Learned estimates of DFT results for real and hypothetical materials:

Q: What does ML-DFT (r2SCAN) give for BiCa₂O₄ in Fd3̄m?
A: The Fermi-level density of states is 0.259 per eV per atom.

Task: estimate the ML-hybrid DFT (HSE06) result for Ra₂HgO₂I₂ in C2/m.
Answer: predicted Eg (with SOC) 4.08 eV